compound & space group & theory & result \\
\hline
CrSiPO6 & P42nm & ML-r²SCAN+U and HSE06 & ε_∞ 3.84 \\
rhombohedral Rb6Lu2B6O15 & R-3c & ML-DFT-r2SCAN & ε_∞ 2.67 \\
AcLa3S2O4 & Pnnm & ML-DFT-r2SCAN & ε_∞ 4.95 \\
monoclinic CaGaBO4 & Cc & ML-DFT-r2SCAN & electronic contribution to the dielectric constant from r2SCAN 3.00 \\
monoclinic LiZr3CuS3O18 & Cc & ML-DFT-r2SCAN & ε_∞ 4.25 \\
tetragonal AgIn3Sb2S2 & P-4m2 & ML-DFT-HSE06 & ε_∞ 9.8 \\
cubic InF3 & Fm-3m & ML-DFT-r2SCAN & electronic contribution to the dielectric constant from r2SCAN 2.02 \\
trigonal K3I2Br & P-3m1 & ML-DFT-r2SCAN & electronic contribution to the dielectric constant from r2SCAN 2.67 \\
Sr3Si2O7 & I4/mmm & ML-r²SCANh & ε_∞ 3.43 \\
Cs3WF8 & I-42m & ML-DFT-HSE06 & ε_∞ 2.22 \\
tetragonal Ac3SiN4F & I4/mcm & ML-DFT-r2SCAN & electronic contribution to the dielectric constant from r2SCAN 6.18 \\
Ca2MnSn2O8 & C2/m & ML-r²SCAN+U and HSE06 & ε_∞ 3.84 \\
trigonal KPbInCl6 & P-31c & ML-DFT-HSE06 & ε_∞ 2.88 \\
cubic Ag3VTe4 & P-43m & ML-DFT-HSE06 & ε_∞ 7.24 \\
rhombohedral SrHfThPbN4 & R-3m & ML-DFT-HSE06 & ε_∞ 8.1 \\
rhombohedral Ag2TaNbO6 & R3m & ML-DFT-r2SCAN & electronic contribution to the dielectric constant from r2SCAN 6.04 \\
monoclinic BaMo3O10 & P2_1/c & ML-r²SCANh & ε_∞ 4.19 \\
triclinic Cs2Pa2S5 & P-1 & ML-DFT-r2SCAN & electronic contribution to the dielectric constant from r2SCAN 8.02 \\
tetragonal Ca6GaP5 & P4_2/mcm & ML-DFT-r2SCAN & electronic contribution to the dielectric constant from r2SCAN 7.69 \\
monoclinic BaBiAlO4 & P2_1/m & ML-DFT-r2SCAN & ε_∞ 3.52 \\
Cd2SSe & I-42d & ML-DFT-r2SCAN & electronic contribution to the dielectric constant from r2SCAN 6.05 \\
LiAg4Ti2H13 & P63/mmc & ML-DFT-r2SCAN & ε_∞ 8.4 \\
cubic Na8HfSb4 & Fd-3m & ML-r²SCAN and r²SCAN+rVV10 & ε_∞ 6.10 \\
monoclinic Ga2MoO5 & C2/m & ML-r²SCAN and HSE06 & ε_∞ 4.42 \\
cubic TaCoSn & F-43m & ML-DFT-r2SCAN & ε_∞ 19.5 \\
Cs2O & R-3m & ML-DFT-HSE06 & ε_∞ 3.63 \\
cubic KRbLa2O4 & P-43m & ML-DFT-HSE06 & ε_∞ 3.33 \\
orthorhombic P2S5 & Fdd2 & ML-DFT-HSE06 & ε_∞ 4.23 \\
α-Co2SiO4 & - & ML-r²SCAN+U and HSE06 & ε_∞ 3.44 \\
orthorhombic HgGa2SiO6 & Cmmm & ML-DFT-r2SCAN & electronic contribution to the dielectric constant from r2SCAN 4.15 \\
monoclinic Ba7MgNb16O48 & Cm & ML-B3LYP & ε_∞ 4.09 \\
monoclinic Mg2BaSeS2 & P2_1 & ML-DFT-r2SCAN & electronic contribution to the dielectric constant from r2SCAN 4.31 \\